Machine-learning estimates for possibly hypothetical materials (not calculations):

compound & symmetry & functional & ε$_{2}$ at 0.5 eV excluding the intraband (Drude) term \\
\hline
Ca$_{2}$Zn & No. 166 & ML-r2SCAN+rVV10 & 62 \\
Mg$_{2}$Mo$_{2}$AgCu$_{5}$ & No. 127 & ML-r2SCAN & 82 \\
Bi$_{16}$Pt$_{3}$Rh & No. 10 & ML-r2SCAN+rVV10 & 85 \\
Pd3Cu2Si & Cmmm & ML-r2SCAN & 62 \\
Zr$_{2}$AgZn$_{16}$ & No. 160 & ML-r2SCAN & 70 \\
Ba$_{12}$Mg$_{4}$GaAu$_{3}$ & No. 12 & ML-r2SCAN & 61 \\
EuAuAs & No. 194 & ML-r2SCAN & 25.6 \\
Ba4Ga3Ru2Rh2Au9 & I41/a & ML-r2SCAN & 49 \\